Rough figures, taken from calculations and perturbed at random

α-Al2O3 [R-3c], Cl on O's site next to Ga on Al's site; approximate HSE; binding energy of the complex for neutral pair from neutral constituents (positive if bound) 1.4 eV
4H-carborundum [P6_3mc, no. 186], nitrogen-phosphorus pair (N(C)–P(C)); approximate HSE; binding energy of the complex for N(C)^{+} + P(C)^{+} + e⁻ ⇌ (N(C)-P(C))^{+} (positive if bound) -0.11 eV
gallium mononitride (GaN), phosphorus-vacancy pair (P(N)–Va(N)); approximate HSE; binding energy of the complex for P(N)^{0} + Va(N)^{-} ⇌ (P(N)-Va(N))^{-} (positive if bound) 1.19 eV
HfZrO4 [Pc], Ga on Hf's site next to Ti on Hf's site, an ordered alloy; approximate HSE; binding energy of the complex for Ga(Hf)^{-} + Ti(Hf)^{0} ⇌ (Ga(Hf)-Ti(Hf))^{-} (positive if bound) 0.38 eV
monoclinic indium gallium zinc oxide (InGaZnO4) [P2/m, no. 10], vacancy-hydrogen pair (Va(O)–H(i)), an ordered alloy; approximate HSE; binding energy of the complex for Fermi energy at the conduction band edge (positive if bound) 1.26 eV
elemental silicon (Si), germanium-silicon pair (Ge(Si)–Si(i)); approximate HSE; binding energy of the complex for Fermi energy at the conduction band edge (positive if bound) -0.12 eV
cubic carbon (C) [Fd-3m, no. 227], arsenic-germanium pair (As(C)–Ge(C)); approximate HSE; binding energy of the complex for neutral pair from neutral constituents (positive if bound) -1.75 eV
monoclinic HfO2 [P21/c], Mg on Hf's site next to interstitial Cu; approximate HSE; binding energy of the complex for neutral pair from neutral constituents (positive if bound) 6.13 eV
A-type lanthanum(III) oxide, germanium-germanium pair (Ge(La)–Ge(La)); approximate HSE; binding energy of the complex for Ge(La)^{+} + Ge(La)^{+} ⇌ (Ge(La)-Ge(La))^{2+} (positive if bound) 0.16 eV
cubic Y2O3 [Ia-3], N on O's site next to N on O's site; approximate HSE (remark: N_O–N_O(+4) may not be converged; the host may rearrange around N_O–N_O(+4)); binding energy of the complex for N(O)^{2+} + N(O)^{2+} ⇌ (N(O)-N(O))^{4+} (positive if bound) 2.9 eV
tetragonal hafnium(IV) silicate (HfSiO4) [I4_1/amd, no. 141], titanium-yttrium pair (Ti(Hf)–Y(Hf)); approximate HSE; binding energy of the complex for neutral pair from neutral constituents (positive if bound) 0.4 eV